Learned estimates of DFT results for possibly hypothetical materials (not first-principles results).

Si1−xGex (x = 0.21875)/Si heterojunction grown on Si0.5625Ge0.4375(110) by ML-HSE06+SOC (remark: this method failed a lab check) -> valence band offset Ev(first layer) − Ev(second layer) 0.11 eV
Al12.3Nb10.3Hf8.5La3.1O65.8 glass by ML-r²SCAN+rVV10 (remark: a learned potential made the glass) -> Young's modulus E 115 GPa
monoclinic Cu2Ga2SeTe3 in #5 by ML-HSE06 -> estimated electronic band gap 1.35 eV
hexagonal BaKO6PdSb in #186, (10-10) surface by ML-r²SCAN+rVV10 -> surface energy per unit area 0.92 J/m²
Hf2Au on Ga2AsSb(110) by ML-r²SCAN with HSE06 band edges (remark: this method failed a lab check) -> n-type SBH -0.01 eV
two-layer In2Te5 (bulk space group 15) by ML-r²SCAN+rVV10 (remark: this method failed a lab check) -> separation energy per unit area 0.283 J/m²
β-Al1.25In0.5Ga0.25O3/β-Al0.25In0.25Ga1.5O3 heterojunction grown on β-Ga2O3(−201) by an ML model of a dielectric-dependent hybrid+SOC (remark: this method failed a lab check) -> conduction band offset Ec(second layer) − Ec(first layer) -0.51 eV
Cu3Sn(100) [Pmmn]/Ru7B3(10-10) [P6_3mc] by ML-r²SCAN+rVV10 (remark: this method failed a lab check) -> work of separation per unit area 3.50 J/m²